melt-quenched amorphous Te₄₂Ge₂₈O₂₅Sb₅
functional: ML-r2SCAN+D3
remark: a learned potential made the glass
estimated Eg excluding tail states: 1.31 eV

manganese dichloride (#166)
functional: ML-r2SCAN+U
estimated electronic band gap: 4.02 eV

La₂Sb₂O₇ (#1)
functional: ML-HSE
clamped-ion dielectric permittivity ε(∞): 4.30

YRh₂Au (#123)
functional: ML-r²SCAN
bulk modulus: 160 GPa

melt-quenched amorphous Ta₂O₅–SiO₂–Y₂O₃ (32.8 mol% Ta₂O₅, 54 mol% SiO₂, 13.1 mol% Y₂O₃)
functional: ML-HSE
remark: a learned potential made the glass
estimated energy gap including band tails: 5.01 eV

ScPtF7 (P21/c)
functional: ML-r²SCAN
mh*: 8.1 m₀

Pd₃GeBi₂ (#6)
functional: ML-r²SCAN
average linear thermal expansivity at T = 300 K: 14.2 10⁻⁶/K

CsK₂GdV₂O₈ (#164)
functional: ML-r²SCAN
modulus of rigidity (G): 25.5 GPa